SrLaCuTe2Se [Cmcm] | ML-r²SCAN+rVV10 | hole mass 0.9 m_e
Si0.96P0.04O2.02 glass | ML-r2SCAN (remark: a learned potential made the glass) | static dielectric constant 3.8
Sr3Ru on amorphous HfO2 with 4.5 O/nm² between them | ML-r2SCAN (remark: a learned potential made the glass) | unrelaxed work of separation 2.8 J/m²
K4GeSiSe6 [P1] | ML-r²SCAN+rVV10 | mean lattice thermal conductivity with one isotope of each element at 300 K by the Boltzmann equation in r2SCAN 0.4 W/(m K)
Ti2GeSi [P2_1/m], vacancy-mediated Ge self-diffusion, path: the easiest | ML-r²SCAN on a learned potential's paths | migration barrier 0.7 eV
Li2Ti5W3O20 [Pnc2] | ML-r²SCANh | formation energy -2.8 eV/atom
RbAl3P6O20 [C222_1], vacancy on the P sublattice (VP) | ML-HSE06 (remark: further charges may be stable) | transition level above valence band (0/-1) 3.1 eV
Sr16PdSn7O32 [P2/m] | ML-HSE06 | estimated band gap 3.4 eV
Nb3As (001) surface [P4_2/n] | ML-r2SCAN | surface energy 2.1 J/m2
Gd7Pt2Zn [P4/mbm] | ML-r2SCAN | phonon-limited resistivity at 300 K 163 μΩ cm
CsKBa2Zr2Nb2O12 [P-4m2] | ML-r2SCAN | bulk modulus 163 GPa
LiCaZnAgAsF5 [P1], interstitial H, in the growth that favours it most | ML-r²SCAN with HSE06 band edges (remark: further charges may be stable) | formation energy with Fermi level in mid gap 1.3 eV
Rb2CeP2S7 [P-1] | ML-r²SCAN+rVV10 | mean electron effective mass 32 m_e
junction between Ga0.1875Al0.8125As and Al0.125Ga0.875As0.5625Sb0.4375 on InP(001) | ML-HSE06 + spin-orbit coupling (remark: this method failed a lab check) | hole barrier from the first layer into the second -0.6 eV
La0.2Ge0.35Se0.45 glass | ML-r²SCAN+rVV10 (remark: a learned potential made the glass) | formation energy -0.8 eV/atom
Sr6Y2As2O15 [P3m1], at 300 K | ML-r2SCAN | isotopically pure lattice thermal conductivity 1.4 W/(m K)
BaMn2SnO6 [P2_1] | ML-r²SCAN+U | bulk modulus 111 GPa
Ba7CaTi8O24 [I4mm], vacancy-mediated O self-diffusion, ion charge: -2, path: the easiest | ML-HSE06 on a learned potential's paths | migration barrier 0.6 eV
largely disordered Tl3Ir on amorphous HfO2 with 2 O/nm² between them | ML-r2SCAN (remark: a learned potential made the glass; this method failed a lab check) | effective work function 4.6 eV
Na2Cd(PO4)F [Pnma] | ML-r2SCAN | formation energy -2.4 eV/atom
Zr2O(PO4)2 [C2/m] | ML-r2SCAN | estimated band gap 4.9 eV
Fm-3m PtIn2(110) on Pbam Y4C5(010), fit 2 | ML-r²SCAN+rVV10 (remark: this method failed a lab check) | work of separation 2.1 J/m²
CaBi2ZrS6 [P4_1] | ML-r2SCAN | hole mass 1.3 m_e
KrCl2 [P4_2/mnm] | ML-HSE06 | estimated band gap 3.2 eV
In(SeO4)(OH) [Pnma] | ML-r²SCANh | static dielectric constant 7
NaV2O5 [Pnma] | ML-HSEsol (remark: without LO-TO splitting) | highest zone-center phonon frequency 1081 cm-1
LuSnSe [P4/nmm] | ML-r²SCAN+rVV10 | formation energy -1.3 eV/atom
junction between β-In0.5Al1.5O3 and β-Ga2O3 on β-In0.25Ga1.75O3(001) | an ML model of a dielectric-dependent hybrid + spin-orbit coupling (remark: this method failed a lab check) | hole barrier from the first layer into the second -0.3 eV
Hg6Tl [R-3], (0001) surface | ML-r²SCAN+rVV10 | surface energy 0.4 J/m2
Pb5Se2I6 in bilayer form | ML-r²SCAN+rVV10 (remark: this method failed a lab check) | work of separation 0.22 J/m²
SrCuSn3 [I4mm] | ML-r2SCAN | phonon-limited resistivity at 300 K 20 μΩ cm
Be4Al7CrO16 [Pm] | ML-r²SCAN+U | static dielectric constant 9